ML estimates for possibly hypothetical materials

Tl2Bi4Pt5Au (Cmmm); ML-r2SCAN; color coordinate L*: 81.5
RuHgZnSn (F-43m); ML-r2SCAN; color coordinate L*: 73.2
Ni6Sb2P (P-62m); ML-r2SCAN; color coordinate L*: 79.0
MgZr2Ti3N6 (C2/m); ML-r2SCAN; color coordinate L*: 70.6
CuAgAu3 (I4/mcm); ML-r2SCAN; color coordinate L*: 84.9
SrPd4Cu2 (I4/mmm); ML-r2SCAN; color coordinate L*: 75.7
Cu9PtAl2 (P4/mmm); ML-r2SCAN; color coordinate L*: 84.6
Cu7Au3Hf4 (C2/m); ML-r2SCAN; color coordinate L*: 77.5
ErZr2NbN4 (P2/m); ML-r2SCAN; color coordinate L*: 90.8
Zr2MoRu (C2221); ML-r2SCAN; color coordinate L*: 79.9
CrCu3 (P63/mmc); ML-r2SCAN; color coordinate L*: 80.9
MgNi5Al4 (P4/mmm); ML-r2SCAN; color coordinate L*: 69.9
In29Sn7BiP28 (P6/mmm); ML-r2SCAN+rVV10; color coordinate L*: 72.0
Y3CoAl3Sn2 (I4mm); ML-r2SCAN; color coordinate L*: 75.3
AuSnS4 (C2/m); ML-r2SCAN+rVV10; color coordinate L*: 63.6
ZrNbPt2 (Cmcm); ML-r2SCAN; color coordinate L*: 79.2
Ca2RuB (R3m); ML-r2SCAN+rVV10; color coordinate L*: 73.5
In2Pd2Sr (Immm); ML-r2SCAN; color coordinate L*: 81.5
Hf8IrPt2 (C2/m); ML-r2SCAN; color coordinate L*: 77.7
Fe2Rh3ZnGe4 (P-4m2); ML-r2SCAN; color coordinate L*: 77.2
NiAg6Mo3Pd15 (C2/m); ML-r2SCAN; color coordinate L*: 85.3
BaGaSi (P3m1); ML-r2SCAN; color coordinate L*: 68.0
ordered MgIn0.5Ga0.5 (Cmcm); ML-r2SCAN; color coordinate L*: 91.3
YAu5Ge2 (Immm); ML-r2SCAN; color coordinate L*: 79.4
BaLi3Si16Ir16 (P-3m1); ML-r2SCAN; color coordinate L*: 70.6
ZnV7O16 (Pm); ML-r2SCAN; color coordinate L*: 51.0
La2MgGa3Al4 (P-4m2); ML-r2SCAN; color coordinate L*: 80.9
La3Se4 (C2/m); ML-r2SCAN+rVV10; color coordinate L*: 50.4
Sc5Ga2Si2 (Cmce); ML-r2SCAN; color coordinate L*: 74.3
Rh3CuAl4 (Pmmm); ML-r2SCAN; color coordinate L*: 76.0
CaSn (Pnma); ML-r2SCAN; color coordinate L*: 75.7
Tl2Cu9Pb (Pm-3m); ML-r2SCAN; color coordinate L*: 84.9